Approximate values: calculated results with some random noise added.

With the approximate r2SCAN+rVV10 with HSE06 band edges functional, the barrier height for electrons going from BaTiO3 to ZrO2 for a cubic ZrO2(110)/rhombohedral BaTiO3(11-20) heterostructure works out to about 1.5 eV.
The (-/2-) double acceptor level above the valence band for B on Si's site next to Y on Hf's site in HfSiO4 (I41/amd), according to approximate r2SCAN, is 1.0 eV.
The approximate HSE06 functional places the binding energy of the complex for neutral defects (positive means attraction) for the P-In pair (P_Ge–In_Ge) in diamond-cubic germanium (No. 227) at 1.31 eV.
For the segregation energy per defect of a Σ19(331) grain boundary in Ir with P at interstitial site 1, approximate LDA (VASP, on a learned potential's structure) yields about -1.94 eV.
The short answer is that the approximate HSE06 binding energy of the complex for EF at the VBM (positive means attraction) for the N-N pair (N_O–N_O) in hafnon (hafnium silicate) (remark: the host may rearrange around N_O–N_O(+3); N_O(+5) may not be converged; the host may rearrange around N_O(+5)) is about -3.11 eV.
If approximate r2SCAN is used for a Σ11(332) grain boundary in Mo with O in hole 1, the resulting segregation energy per defect is -2.55 eV.
The value we adopt for the approximate r2SCAN energy to transfer the dopant from the In0.5Al0.5As interior to the interface of the B-on-Al or B-on-In substitutional defect at the interface of In0.5Al0.5As on (001) InP (0.72×10¹⁴/cm²) is about -0.4 eV.
